{"compound": "NaCaF3", "space_group": "R3c", "method": "ML-r²SCAN+SOC", "CB spin splitting [meV]": 0}
{"compound": "trigonal K3YAs2O6", "space_group": "P-3m1, No. 164", "method": "ML-r²SCAN+SOC", "CB spin splitting [meV]": 0}
{"compound": "Be10O7N2", "space_group": "P3m1", "method": "ML-r²SCAN+SOC", "CB spin splitting [meV]": 0}
{"compound": "K3CuSe2", "space_group": "R-3c", "method": "ML-r²SCAN+SOC", "CB spin splitting [meV]": 0}